Estimates from a network trained on simulations:

- ZrOs on GaP(110): ML-DFT (r2SCAN) interfacial energy per unit area (γ_int) 0.6 J m-2
- TlBi3Se5 (C2/m): ML-DD-r2SCANH with spin-orbit coupling estimated band gap 0.7 eV
- AlN(000-1) contacted by AuIn2: ML-DFT (r2SCAN) interfacial energy per unit area (γ_int) 1.9 J m-2
- Ca2PtO4 (#61): ML-hybrid DFT (HSE06) high-frequency dielectric constant 4.8
- Cd3AsTe2 (Cmc21): ML-r2SCAN+rVV10 K0 44 GPa
- BaGaAlTe4 (#125), Ge_{Te}, in the growth limit that most favours this defect: ML-r2SCAN+rVV10 with HSE06 band edges (remark: further charges may be stable) formation energy (EF = Eg/2) 2.2 eV
- film of CaCd2Sb2(0001) [P-3m1] on Ta3N5(001) [Cmcm]: ML-r2SCAN+rVV10 with HSE06 band edges hole barrier from CaCd2Sb2 into Ta3N5 1.6 eV
- SmScO3 (#62): ML-hybrid DFT (HSE06) formation energy from the elements -3.7 eV per atom